A fitted model's guesses for possibly hypothetical materials (not first-principles results).

YTiBr<sub>7</sub> [P2<sub>1</sub>/c, monoclinic] / ML-DFT-r2SCAN / CBM effective mass: 10.5 m_0
Ba<sub>2</sub>CaO<sub>3</sub> [Pmmn, orthorhombic], T = 300 K / ML-DFT-r2SCAN / monoisotopic lattice thermal conductivity: 2.66 W/m-K
amorphous La0.6Sc0.4O1.5 on GaN / ML-r2SCAN with hybrid band edges (remark: a learned potential made the glass; this method failed a lab check) / ΔE<sub>c</sub> (barrier for electrons): 1.73 eV
InKSiS3 [P-1] / ML-r2SCAN+rVV10 / hole effective mass: 1.28 m_0
Ca in Ru at 900 K / ML-DFT-r2SCAN / grain-boundary segregation free energy ΔG<sub>seg</sub>: -1.11 eV
CaInSn<sub>4</sub> [Cmmm, orthorhombic] / ML-DFT-r2SCAN / estimated band-gap energy: 0.00 eV
BaCa5O6 [C2/m] / ML-DFT-r2SCAN / average lattice thermal conductivity κ<sub>L</sub> at 300 K without isotope scattering (Boltzmann transport equation, r2SCAN): 3.6 W/m-K
(01-11) GeSiC<sub>2</sub> surface [P3m1, trigonal], from the bulk band edges / ML-DFT-HSE06 / valence band maximum below the vacuum level: 5.96 eV
UO2(SO4) [P-1], (100) surface / ML-r2SCAN+rVV10 / valence band maximum below the vacuum level: 8.78 eV
LaSi [Cmcm], Si migration by the vacancy mechanism, path: the easiest / ML-r2SCAN on a learned potential's paths / migration barrier: 1.08 eV
I-43d Y2C3(100) on I-42d AgGaS2(101) / ML-r2SCAN+rVV10 with HSE06 band edges (remark: this method failed a lab check) / barrier height Φ<sub>Bn</sub>: 0.54 eV
Sc3BiSe2 [I-42m] / ML-DFT-HSE06 / estimated band-gap energy: 0.00 eV
tetragonal InGaSb<sub>2</sub> (100) [zincblende (110)] covered by hexagonal Nb<sub>2</sub>GaC (10-10) / ML-r2SCAN+rVV10 with HSE06 band edges (remark: this method failed a lab check) / barrier height Φ<sub>Bn</sub>: -0.02 eV
Sr<sub>3</sub>Zr<sub>2</sub>O<sub>7</sub> [I4/mmm, tetragonal], La atom occupying a Sr lattice site (LaSr) / ML-DFT-HSE06 (remark: further charges may be stable) / (+/0) defect level above the top of the valence band: 4.85 eV
bilayer In2Se3 / ML-r2SCAN+rVV10 (remark: this method failed a lab check) / separation work: 0.297 J m⁻²
orthorhombic NdNb₂O₆F [Imma, No. 74], carbon at the oxygen position / ML-r2SCAN+rVV10 with HSE06 band edges (remark: further charges may be stable; 4f levels left out) / (0/-) defect level above the top of the valence band: 2.94 eV